Estimated by a model fitted to DFT

Q: What does ML-HSE06 give for Zr on the Hf sublattice immediately neighbouring one Te atom in place of a host O atom in monoclinic HfO2?
A: The fixed-charge binding energy (q = +2) is 0.19 eV.

Task: estimate the surrogate HSE06 result for one F atom in place of a host C atom next to S occupying one Si site in 4H-SiC.
Answer: equilibrium binding energy at the valence band's top -1.63 eV

Q: What does ML-HSE06 give for Ag on Si's site next to C on Si's site in diamond cubic Si in Fd-3m?
A: The binding energy (positive if they attract) (between neutral defects) is 0.77 eV.

Q: What does ML-predicted HSE06 give for interstitial hydrogen beside substitutional gallium on the silicon sublattice in beta-Si3N4?
A: The binding energy with the Fermi level at the conduction band's bottom is -0.46 eV.

Q: What does estimated HSE06 give for interstitial N beside Ge in place of one Ga atom in monoclinic Ga2O3?
A: The binding energy for all-neutral constituents is 1.91 eV.

Task: estimate the ML-predicted HSE06 result for the Ag_Ca-W_Ca complex in fluorite CaF2.
Answer: binding energy of the neutral pair 5.1 eV

Q: What does ML-HSE06 give for a nearest-neighbor pair of a Sr_Ge substitution and In on the Ge site in tetragonal GeO2?
A: The defect-pair binding energy for In_Ge(-1) + Sr_Ge(+1) → In_Ge–Sr_Ge(0) is 0.71 eV.

Q: What does ML-HSE06 give for the Ca_La substitutional defect with Se substituting for O as its nearest neighbour in hexagonal La2O3?
A: The binding energy in the neutral charge state is 1.47 eV.

Q: What does ML-predicted HSE06 give for Ga at a site normally held by Al immediately neighbouring Fe on the Al sublattice in alpha-Al2O3 in R-3c?
A: The reaction energy gain for Fe_Al(-2) + Ga_Al(0) → Fe_Al–Ga_Al(-2) is 0.1 eV.

Q: What does surrogate HSE06 give for La on Zr's site next to interstitial O in Hf0.5Zr0.5O2 in hafnia's polar orthorhombic form, with Hf and Zr in alternate (001) planes?
A: The binding energy (positive if they attract) (between neutral defects) is 0.8 eV.

Task: estimate the ML-HSE06 result for a N_i interstitial beside tellurium on the germanium site in diamond-cubic Ge in Fd-3m.
Answer: neutral-state association energy 1.29 eV

Q: What does surrogate HSE06 give for Hf occupying one Si site directly beside substitutional Sc on the Si site in alpha-quartz SiO2?
A: The Fermi-level-dependent binding energy at mid-gap is -0.19 eV.

Task: estimate the surrogate HSE06 result for a complex of lutetium at an aluminum site and tin at an aluminum site in wurtzite AlN in P63mc.
Answer: binding energy (positive if they attract) (Lu_Al(0) + Sn_Al(-1) → Lu_Al–Sn_Al(-1)) 0.34 eV

Q: What does surrogate HSE06 give for a single Ge atom replacing In immediately neighbouring the Ag_In substitutional defect in bixbyite In2O3?
A: The complex binding energy for total charge 0 is 0.68 eV.

Task: estimate the estimated HSE06 result for Cu on Zn's site next to interstitial Mn in wurtzite ZnO.
Answer: binding energy (attraction positive) for Cu_Zn(0) + Mn_i(+2) → Cu_Zn–Mn_i(+2) 0.76 eV

Task: estimate the surrogate HSE06 result for the N vacancy paired with interstitial Cu at nearest-neighbour distance in h-BN in P63/mmc.
Answer: fixed-charge binding energy for v_N(-1) + Cu_i(-1) → v_N–Cu_i(-2) 2.58 eV

Task: estimate the ML-estimated HSE06 result for the Si_Y substitutional defect with substitutional Ti on the Y site as its nearest neighbour in cubic Y2O3 in Ia-3.
Answer: neutral-state association energy 0.91 eV

Q: What does surrogate HSE06 give for Cd occupying one Si site adjacent to an extra F atom between lattice sites in zinc-blende SiGe in F-43m (an ordered alloy)?
A: The charge-conserving binding energy for Cd_Si(-2) + F_i(+1) → Cd_Si–F_i(-1) is 0.84 eV.

Q: What does estimated HSE06 give for the Si-on-N substitution with the Te-on-N substitution as its nearest neighbour in wurtzite GaN?
A: The E_B (neutral) is 2.37 eV.

Q: What does estimated HSE06 give for a fluorine atom at an interstitial site next to a potassium interstitial in monoclinic ZrO2?
A: The complex binding energy for total charge 0 is 0.66 eV.

Task: estimate the ML-HSE06 result for Ca on Sn's site next to interstitial Be in rutile SnO2.
Answer: binding energy (positive if they attract) (between neutral defects) 6.15 eV

Q: What does estimated HSE06 give for Fe substituting for Ga next to Mg on the Ga site in zinc-blende GaAs?
A: The binding energy, neutral complex from neutral partners is 0.2 eV.

Q: What does ML-predicted HSE06 give for one Pd atom in place of a host C atom immediately neighbouring an extra Be atom between lattice sites in diamond?
A: The Fermi-level-dependent binding energy at mid-gap is 2.7 eV.

Task: estimate the ML-predicted HSE06 result for Re on W's site next to interstitial K in bulk 2H-WS2.
Answer: pair binding energy (Re_W(+1) + K_i(+1) → Re_W–K_i(+2)) -0.51 eV

Task: estimate the ML-HSE06 result for the Fe_Mo-Sr_Mo pair in 2H-MoS2.
Answer: stabilization energy of the pair in Fe_Mo(0) + Sr_Mo(-1) → Fe_Mo–Sr_Mo(-1) 0.26 eV

Task: estimate the ML-predicted HSE06 result for the nearest-neighbour pair of Si at a site normally held by W and the Na-on-W substitution in 2H-WSe2 in P63/mmc.
Answer: binding energy (positive if they attract) (Na_W(-1) + Si_W(0) → Na_W–Si_W(-1)) 1.12 eV

Task: estimate the ML-estimated HSE06 result for the La_Zr-V_O pair in ZrSiO4 in I41/amd.
Answer: binding energy (attraction positive) for La_Zr(-1) + v_O(0) → La_Zr–v_O(-1) 0.41 eV

Task: estimate the ML-predicted HSE06 result for Li at a site normally held by Al adjacent to Mg occupying one Al site in zinc-blende AlAs in F-43m.
Answer: binding energy (positive if they attract) (Li_Al(-2) + Mg_Al(-1) → Li_Al–Mg_Al(-3)) -0.73 eV

Q: What does ML-estimated HSE06 give for a nearest-neighbor pair of substitutional Sn on the Cd sublattice and Ag at a Cd site in zinc-blende CdTe in F-43m?
A: The association energy for Ag_Cd(-1) + Sn_Cd(0) → Ag_Cd–Sn_Cd(-1) is 0.11 eV.

Task: estimate the ML-predicted HSE06 result for substitutional Ca on the In sublattice paired with N on the P site in zinc-blende InP in F-43m.
Answer: binding energy with the Fermi level at the conduction band's bottom 0.54 eV